Approximate values from a learned model for known or invented materials (not first-principles results).

## NiTi7O16 [P-1], at 300 K
ML-DFT (r2SCAN) results
isotopically pure lattice thermal conductivity: 5.6 W/m-K

## Mg2Co(BO3)2 [C2/m], at 300 K
ML-r2SCAN+U results
isotopically pure lattice thermal conductivity: 10.1 W/m-K